# Neural-network predictions for real and hypothetical materials (not simulated directly)

When a single Mo ↔ Li site swap in Na2Li14MnMo7N16 [P-1] (charge: 0) is calculated with ML-r2SCAN, the energy cost of swapping two nearby atoms is 3.52 eV. When melt-quenched amorphous SiTaOxNy (Si:Ta = 83:17, O:N = 60:40) is calculated with ML-HSE06 (remark: a learned potential made the glass), the predicted bandgap with tail states is 3.27 eV. When Ag on Ca's site in Ca3TaAs3O [Pnma] is calculated with an ML model of the study of a defect (r2SCAN+rVV10, against HSE06's band edges, with one trapped carrier's self-interaction removed) (remark: further charges may be stable), the mid-gap defect formation energy in the most favourable chemical-potential limit is 1.39 eV. We ran ML-r2SCAN on RbHf3N4 [P1] and found that its resistivity ρ at 300 K is 51 μΩ·cm. When YGa3S6 [P-31c] is calculated with ML-r2SCAN, quasi-harmonic to first order, the r2SCAN-calculated average linear thermal expansivity at T = 300 K is 11.3 10⁻⁶/K. When NbPtAu2 [I4/mmm] is calculated with ML-r2SCAN, the Drude plasma energy ħΩ_p is 4.58 eV. We ran ML-r2SCAN on a crystalline WNiN2 gate on amorphous alumina (remark: a learned potential made the glass; this method failed a lab check) and found that its Φ_m,eff is 4.47 eV. When Cd3Cu8Ir4RhAu4 [Immm] is calculated with ML-r2SCAN, the predicted band gap E_g is 0.00 eV.